compound  symmetry  system  theory  phonon frequency at which cumulative κ<sub>lat</sub> reaches 90% of the total [1/cm]
AgAuCl<sub>6</sub>Na<sub>2</sub>  I4/mmm  at 300 K  ML-r2SCAN+rVV10  92
As<sub>4</sub>Cd<sub>2</sub>GeSn  I-4  at 300 K  ML-r2SCAN  76
La<sub>2</sub>O<sub>6</sub>W  P2<sub>1</sub>2<sub>1</sub>2<sub>1</sub>  at 300 K  ML-r2SCAN  122
Cs4Sm2Ge4O11  P-1  at 300 K  ML-r2SCAN  145
O<sub>4</sub>Pb<sub>2</sub>Si  Fd-3m  at 300 K  ML-r2SCAN+U  313
Mg<sub>2</sub>STe  Cm  at 300 K  ML-r2SCAN+rVV10  97
Sr3GeRh8O16  Fd-3m  at 300 K  ML-r2SCAN  185
FMnSbSr  P4/nmm  at 300 K  ML-r2SCAN+rVV10  125
FNNi<sub>2</sub>  I4<sub>1</sub>/amd  at 300 K  ML-r2SCAN  240
CoF<sub>4</sub>Rb<sub>2</sub>  P2<sub>1</sub>/c  at 300 K  ML-r2SCAN  159
Be<sub>3</sub>MgS<sub>2</sub>Se<sub>2</sub>  I-42d  at 300 K  ML-r2SCAN+rVV10  177
Ba8Sb2TeSe7O4  Immm  at 300 K  ML-r2SCAN+rVV10  121
STe  P1  at 300 K  ML-r2SCAN+rVV10  76
ClScTe  C2/m  at 300 K  ML-r2SCAN+rVV10  117
Hf<sub>2</sub>O<sub>18</sub>Sr<sub>12</sub>Ti  R-3c  at 300 K  ML-r2SCAN  159
Ba<sub>4</sub>O<sub>6</sub>Zr  R-3c  at 300 K  ML-r2SCAN  203
Sr6CuGe2O12  C2/m  at 300 K  ML-r2SCAN  225
MgTe<sub>2</sub>Zn  Pmn2<sub>1</sub>  at 300 K  ML-r2SCAN+rVV10  70.3
Cs2PoSe3  P212121  at 300 K  ML-r2SCAN+rVV10  56.8
Be<sub>3</sub>O<sub>28</sub>Sb<sub>4</sub>Te<sub>3</sub>V<sub>3</sub>  P2<sub>1</sub>  at 300 K  ML-r2SCAN  140
SrOsO3  P21/m  at 300 K  ML-r2SCAN  177
Hf<sub>2</sub>O<sub>6</sub>W  P-1  at 300 K  ML-r2SCAN+U  201
Ca<sub>2</sub>HfO<sub>4</sub>  Imma  at 300 K  ML-r2SCAN  176
CaInNbO<sub>5</sub>  C2/c  at 300 K  ML-r2SCAN  328